{"compound": "BaSrIn2Fe4O2", "space_group": "C2, monoclinic", "method": "ML-r2SCAN+rVV10", "resistivity times mean free path [×10⁻¹⁶ Ω m²]": 49.4}
{"compound": "SrCuGe6", "space_group": "P4/mmm", "method": "ML-DFT (r2SCAN)", "resistivity times mean free path [×10⁻¹⁶ Ω m²]": 18.3}
{"compound": "Y4GeSb2Te", "space_group": "P2/m, monoclinic", "method": "ML-r2SCAN+rVV10", "resistivity times mean free path [×10⁻¹⁶ Ω m²]": 76}
{"compound": "Sr5In4", "space_group": "C2/m", "method": "ML-DFT (r2SCAN)", "resistivity times mean free path [×10⁻¹⁶ Ω m²]": 35.6}
{"compound": "Y6NiTe4As2Se", "space_group": "P3m1, trigonal", "method": "ML-r2SCAN+rVV10", "resistivity times mean free path [×10⁻¹⁶ Ω m²]": 89}
{"compound": "Sc2ZrPt", "space_group": "Cmcm, orthorhombic", "method": "ML-DFT (r2SCAN)", "resistivity times mean free path [×10⁻¹⁶ Ω m²]": 17.8}
{"compound": "La4IrSTe2", "space_group": "P2/m, monoclinic", "method": "ML-r2SCAN+rVV10", "resistivity times mean free path [×10⁻¹⁶ Ω m²]": 28.2}
{"compound": "ZrAgAs2", "space_group": "P4/nmm, tetragonal", "method": "ML-DFT (r2SCAN)", "resistivity times mean free path [×10⁻¹⁶ Ω m²]": 18.5}